# Learned estimates of DFT results for real and hypothetical materials

We ran ML-r²SCAN on a single tellurium impurity atom in palladium and found that its ΔH_sol (elemental solute reference) is -0.84 eV.

We ran ML-r²SCAN on a single gallium impurity atom in platinum and found that its ΔH_sol (elemental solute reference) is -1.84 eV.

When a single zinc impurity atom in zirconium [P63/mmc] is calculated with ML-r²SCAN, the ΔH_sol (elemental solute reference) is -0.14 eV.

We ran ML-r²SCAN on a single tungsten impurity atom in ruthenium [P63/mmc] and found that its ΔH_sol (elemental solute reference) is -0.19 eV.

When a single hafnium impurity atom in arsenic [Pm-3n] is calculated with ML-r²SCAN, the ΔH_sol (elemental solute reference) is -0.44 eV.

When a single sulfur impurity atom in iridium [P63/mmc] is calculated with ML-r²SCAN, the ΔH_sol (elemental solute reference) is 2.63 eV.

We ran ML-r²SCAN on a single phosphorus impurity atom in beta-tungsten and found that its ΔH_sol (elemental solute reference) is 0.88 eV.

When a single titanium impurity atom in iron [P63/mmc] is calculated with ML-r²SCAN, the ΔH_sol (elemental solute reference) is -0.54 eV.

When a single strontium impurity atom in titanium [P63/mmc] is calculated with ML-r²SCAN, the ΔH_sol (elemental solute reference) is 3.34 eV.

When a single phosphorus impurity atom in copper is calculated with ML-r²SCAN, the ΔH_sol (elemental solute reference) is 0.19 eV.

We ran ML-r²SCAN on a single cobalt impurity atom in fcc indium and found that its ΔH_sol (elemental solute reference) is 1.42 eV.